Approximate values: calculated results with some random noise added.

For the ML ZrSe3/Re (10-10) interface (remark: the sheet didn't stay whole), approximate r²SCAN+rVV10 gives the unrelaxed work of separation as about 3.5 J/m².
According to approximate r²SCAN+rVV10, the unrelaxed work of separation for the ML MoS2/Cd (10-10) interface equals 0.0 J/m².
We consider crystalline NbTiN2 on amorphous Al2O3 (remark: a learned potential made the glass), for which the approximate r²SCAN unrelaxed work of separation is about 1.30 J/m².
The value we adopt for the approximate r²SCAN+rVV10 unrelaxed work of separation of the ML HfSe2/Ru (10-10) interface is about 1.38 J/m².
Evaluating the unrelaxed work of separation for crystalline Hf3TaC4 on amorphous HfO2 with 7 O/nm² between them (remark: a learned potential made the glass) with approximate r²SCAN gives about 2.48 J/m².
Approximate r²SCAN+rVV10 predicts the unrelaxed work of separation for monolayer MoS2 on Bi(0001) to be 0.31 J/m².
The value we adopt for the approximate r²SCAN+rVV10 unrelaxed work of separation of the ML SnSe2/Mg (10-10) interface (remark: the sheet didn't stay whole) is 7.68 J/m².
Next is crystalline Mo3VN4 on amorphous ZrO2 with 4.5 O/nm² between them (remark: a learned potential made the glass), where approximate r²SCAN puts the unrelaxed work of separation at 3.87 J/m².
Within approximate r²SCAN, the unrelaxed work of separation for crystalline Ta3VN4 in contact with a-ZrO2, with 4.5 O/nm² at the interface (remark: a learned potential made the glass) comes to about 4.72 J/m².
For the unrelaxed work of separation for the ML ZrNCl/NiSi2 (111) interface, the approximate r²SCAN+rVV10 value is 0.94 J/m².
For crystalline Nb3MoN4 in contact with a-HfO2, with 2 O/nm² at the interface (remark: a learned potential made the glass), the unrelaxed work of separation at the approximate r²SCAN level of theory is about 4.3 J/m².
The approximate r²SCAN+rVV10 functional places the unrelaxed work of separation for monolayer SnS on Ta(100) (remark: the sheet didn't stay whole) at about 4.8 J/m².
Approximate r²SCAN+rVV10 puts the unrelaxed work of separation for the ML HfSe2/MoSi2 (110) interface at about 1.05 J/m².
Estimated unrelaxed work of separation for crystalline HfTa in contact with a-ZrO2, with 2 O/nm² at the interface (remark: a learned potential made the glass) (approximate r²SCAN): 3.66 J/m².
Note on the ML MoSSe (Se side down)/WSi2 (110) interface: unrelaxed work of separation with approximate r²SCAN+rVV10 is 0.6 J/m².
